According to ML-r²SCAN+rVV10, amorphous Hf0.39Al0.32La0.17Sr0.12O1.189N0.297 (remark: a learned potential made the glass) has an energy of formation of -3.10 eV/atom.
At the ML-r²SCAN+rVV10 level, monolayer PdS2 on HfSiS shows an unrelaxed work of separation W_sep of 0.29 J/m².